{"compound": "hexagonal SnAu2Ca", "space_group": "P63/mmc", "method": "ML-DFT-r2SCAN", "formation energy [eV per atom]": -0.61}